Estimates for ideal, clean interfaces

Compound & Method & Remark & Work of separation [J/m²] \\
\hline
Pm-3n V3Si(100) on I4/mmm TiAl3(001) & surrogate r2SCAN+rVV10 & - & 3.81 \\
R32 Ni3Se2(10-11) on P63mc InN(11-20) & surrogate r2SCAN+rVV10 & this method failed a lab check: work of separation & 1.73 \\